## TlCoGeO4 (P2/m)
ML-HSE06 results
predicted energy gap: 2.88 eV

## Sm₄Al₁₁Si₂AgO₂₇ (P1̄, #2)
ML-HSE06 results
remark: 4f levels left out
predicted energy gap: 4.96 eV

## Ba₂GaPaS₆ (P2₁/c, #14)
ML-HSE06 results
predicted energy gap: 2.67 eV

## Rb₂WMn₆O₁₈(IO₃)₂ (P3̄m1, #164)
ML-HSE06+D3 results
predicted energy gap: 2.23 eV

## CoNbF6 (R-3)
ML-HSE06 results
predicted energy gap: 2.30 eV

## GeC11F24 (P1)
ML-HSE06 results
predicted energy gap: 5.97 eV

## Tl₂Ti₂O₇ (P2₁2₁2₁, #19)
ML-HSE06 results
predicted energy gap: 2.33 eV

## Sr₂CO₄ (Pnma, #62)
ML-HSE06 results
predicted energy gap: 6.44 eV

## AgSc₂O₂(PO₄) (P1̄, #2)
ML-HSE06 results
predicted energy gap: 4.29 eV

## SrZr(BO₃)₂ (Pbca, #61)
ML-HSE06 results
predicted energy gap: 6.40 eV

## K₃InF₆ (R3, #146)
ML-HSE06 results
predicted energy gap: 7.52 eV

## Mg2CuIrAs2 (P4/mmm)
ML-HSE06 results
predicted energy gap: 0.00 eV

## CeSi (Pnma, #62)
ML-HSE06 results
predicted energy gap: 0.00 eV

## HgO (P63mc)
ML-HSE06 results
predicted energy gap: 0.05 eV

## SmDyMgPtO₆ (P2₁/c, #14)
ML-HSE06 results
remark: 4f levels left out
predicted energy gap: 4.03 eV

## Li₄O₃ (R3̄m, #166)
ML-HSE06 results
predicted energy gap: 4.38 eV

## SrCuAgS₂ (Pnma, #62)
ML-HSE06 results
predicted energy gap: 1.87 eV

## Ta2NiRuSn2 (I-42d)
ML-HSE06 results
predicted energy gap: 0.80 eV

## SrLaAuTe₂S (Cmcm, #63)
ML-HSE06 with spin-orbit coupling results
predicted energy gap: 1.26 eV

## Fr₆RbTa₃Nb₂Te₁₂ (P6̄m2, #187)
ML-HSE06 results
predicted energy gap: 1.01 eV

## InTa₃O₉ (P2₁, #4)
ML-GW (G₀W₀@HSE06) results
predicted energy gap: 5.18 eV

## Na₃HF₂ (Immm, #71)
ML-HSE06 results
predicted energy gap: 6.01 eV

## GeAsH19O21 (P1)
ML-HSE06 results
predicted energy gap: 6.28 eV

## BaSr2HfZr2Te9 (P63/mmc)
ML-HSE06 results
predicted energy gap: 0.23 eV